ML-r2SCAN+rVV10 predicts that Mg2Bi2Pt7Au4 (P-6m2, hexagonal) has a highest plasma frequency of 4.99 eV.
ML-r²SCAN gives Pb2MnO4 (P42/mbc) an electron mass (in the ab plane) of 1.61 m_e.
ML-r2SCAN+rVV10 gives amorphous C96Ta4 at 3.084 g/cm³ (remark: a learned potential made the glass) a mean bond length of 1.560 Å.
ML-r2SCAN shifted to the HSE06 gap predicts that LaAgMgF6 (P42nm) has a refractive index at 589 nm (along c) of 1.52.
ML-r²SCAN predicts that Sr2Cu7Al12 (P-3, trigonal) has a volume of 16.7 Å³/atom.
ML-r²SCAN predicts that Mg3ZnIn2 (P4/mmm, tetragonal) has a density of 4.80 g/cm³.
ML-r²SCAN predicts that Sc4PdSe3 (I4/mmm) has a highest plasma frequency of 3.42 eV.
ML-r²SCAN predicts that Sb3PtBi4 (Cm, monoclinic) has a reflectance (650 nm) of 69.2 %.
ML-r²SCAN gives Sr4Mg2Ga4Co3Cu (Fmmm) a Curie Weiss temperature of 199 K.
ML-r2SCAN+rVV10 gives Ba2Ga3AuBi4 (P-4m2, tetragonal) a states at Fermi level of 0.307 per eV per atom.
ML-r2SCAN shifted to the HSE06 gap predicts that LiSrP3O9 (P212121) has a birefringence at long wavelengths of 0.0150.
ML-r2SCAN+rVV10 gives AgVBr6 (Pm, monoclinic) a distance to the next conduction band of its spin of 0.03 eV.
ML-r2SCAN+rVV10 gives La4ScTe5 (I4/mmm, tetragonal) a resistivity times mean free path of 17.8 ×10⁻¹⁶ Ω m².
ML-r²SCAN gives Sr2V4Cu2RhW2 (C2/m) a reflectance (633 nm) of 54.4 %.
ML-r²SCAN predicts that Zr4CuSn2 (C2) has a unscreened plasma energy of free electrons of 2.58 eV.
ML-r2SCAN+U gives CdMnO3 (Pnma, orthorhombic) a longitudinal sound speed of 6.87 km/s.